Estimates, from a fitted model

# ML-estimated band gap [electron-volts]; ML-estimated bulk modulus B [gigapascals]; ML-estimated formation enthalpy [eV/atom]; ML-estimated thermal conductivity λ [W/m·K]
TiSrTeS6 is 1.52 35.7 -1.06 1.1
TaNi2GaO6 (Pnma) is 3.30 200 -2.13 4.1
InSmSr2Te5 is 1.40 33.5 -1.43 0.64
In0.3Ga0.67As0.33P0.7 is 1.88 77 -0.45 7.2
Fe0.71Ga0.29TaO4 is 2.47 209 -2.59 3.5
Ba1.764H2.529I0.7Cl0.3 is 3.06 26.9 -1.16 1.6
Sn0.65Co0.35O2 is 1.67 185 -1.60 13
Cu0.5Ge0.75Ga0.25Pb1.75S4 is 1.63 39.9 -0.52 0.59